Estimated by a model fitted to DFT

ML-estimated r²SCAN+rVV10 run on hexagonal Nb2GaC(0001)/cubic PrPt2(110) finished: work of separation per unit area = 4.1 J m-2
ML-estimated r²SCAN+rVV10 run on Fm-3m Co(100) on R3c LiTaO3(11-20) (remark: this method failed a lab check: work of separation) finished: work of separation per unit area = 1.6 J m-2
ML-estimated r²SCAN+rVV10 run on Pm-3m TbHg(100) on I4/mmm Ba4Sb2O(001) (remark: this method failed a lab check: work of separation) finished: work of separation per unit area = 1.2 J m-2
ML-estimated r²SCAN+rVV10 run on cubic HfB12(111)/trigonal Mg4Ta2O9(0001) (remark: this method failed a lab check: work of separation) finished: work of separation per unit area = 0.9 J m-2